Machine-learning estimates, not calculations

crystal, theory, remark, work of separation W_sep [J/m^2]
Ga (100) [Cmce] on a Ru7B3 (0001) [P63mc] substrate, ML-r²SCAN+rVV10, -, 4.04
Bi (0001)/TiAl-terminated Ti3AlC (001), ML-r²SCAN+rVV10, "this method has passed no lab check, and failed one on pairs that react", 1.19
MoSi2 (110) [I4/mmm] on a Ca4P2O (101) [I4/mmm] substrate, ML-r²SCAN+rVV10, this method failed a lab check: work of separation, 1.47
TiW (110) [Fd-3m] [bcc (110)] on a ScSi (010) [Cmcm] substrate, ML-r²SCAN+rVV10, -, 2.86
CuS2 (110) [Pa-3] on a Li2Se (110) [Fm-3m] substrate, ML-r²SCAN+rVV10, this method failed a lab check: work of separation, 0.96
ZnO (0001)B [P63mc] on a BAs (111)B [F-43m] substrate, ML-r²SCAN+rVV10, -, 2.16
Fm-3m LaBi(100) on P-3m1 SiTe2(0001), ML-r²SCAN+rVV10, -, 0.88
Zr (0001) [P63/mmc] on a TaO2 (110) [P42/mnm] substrate, ML-r²SCAN+rVV10, -, 3.25
YB2 (10-11) [P6/mmm] on a HfS2 (0001) [P-3m1] substrate, ML-r²SCAN+rVV10, this method failed a lab check: work of separation, 1.21
BaMg2Bi2 (0001) [P-3m1] on a CdSe (0001)A [P63mc] substrate, ML-r²SCAN+rVV10, -, 1.03
Ru(0001) on WSi2(110) (molybdenum disilicide structure), ML-r²SCAN+rVV10, "this method has passed no lab check, and failed one on pairs that react", 4.98
MoB (001) [I41/amd] on a Nb3Al2C (100) [P4132] substrate, ML-r²SCAN+rVV10, -, 4.27
Ag3Sn (100) [Pmmn] on an YAg (100) [Pm-3m] substrate, ML-r²SCAN+rVV10, -, 2.38
Ta6S (10-1) [C2/c] on a W (100) [Pm-3n] substrate, ML-r²SCAN+rVV10, -, 4.89
Pm-3m AuZn(111) on I41/a CaWO4(001), ML-r²SCAN+rVV10, this method failed a lab check: work of separation, 0.72
Mn2Au (110) [I4/mmm] on a ZnCr2O4 (100) [Fd-3m] substrate, ML-r²SCAN+rVV10, this method failed a lab check: work of separation, 2.31
Fe2B (001) [I4/mcm] on a LaPd3 (111) [Pm-3m] substrate, ML-r²SCAN+rVV10, -, 2.9
La (100) [Fm-3m] on a Sr (10-10) [P63/mmc] substrate, ML-r²SCAN+rVV10, -, 1.08
Sc (0001)/BaWO4 (101), ML-r²SCAN+rVV10, this method failed a lab check: a work of adhesion's change between two substrates, 1.05
Fm-3m Cu(110) on Pa-3 ZnSe2(110), ML-r²SCAN+rVV10, this method failed a lab check: work of separation, 1.93
YZn (100) [Pm-3m] on a Tm2O2S (0001) [P-3m1] substrate, ML-r²SCAN+rVV10, this method failed a lab check: work of separation, 2.36
NaScO2 (10-14) [R-3m] on a ZrS2 (0001) [P-3m1] substrate, ML-r²SCAN+rVV10, -, 0.43
LuRh2 (110) [Fd-3m] on a ZnGeP2 (110) [I-42d] substrate, ML-r²SCAN+rVV10, this method failed a lab check: work of separation, 3.06
Im-3m Mo(110) on Pm-3m SrTl(100), ML-r²SCAN+rVV10, -, 2.51
KPrTe2 (0001) [R-3m] on an Al2O3 (01-12) [R-3c] substrate, ML-r²SCAN+rVV10, -, 0.37
TiC (100) [Fm-3m] on a CuInSe2 (101) [I-42d] substrate, ML-r²SCAN+rVV10, this method failed a lab check: work of separation, 0.84
Fm-3m Ca(100) on I-42d AgAlTe2(103), ML-r²SCAN+rVV10, this method failed a lab check: work of separation, 1.73
Cmcm V2B3(010) on I-4 ZnGa2Te4(100), ML-r²SCAN+rVV10, this method failed a lab check: work of separation, 1.91
Fe (110)/TiSi (001), ML-r²SCAN+rVV10, "this method has passed no lab check, and failed one on pairs that react", 3.95
P6/mmm SrAg5(0001) on P4mm BaTiO3(100), ML-r²SCAN+rVV10, this method failed a lab check: work of separation, 1.2
Pnma TiB(001) on Fm-3m RbCl(110), ML-r²SCAN+rVV10, this method failed a lab check: work of separation, 0.77
Ru2Si (100) [Pnma] on an Ag (110) [Fm-3m] substrate, ML-r²SCAN+rVV10, -, 2.95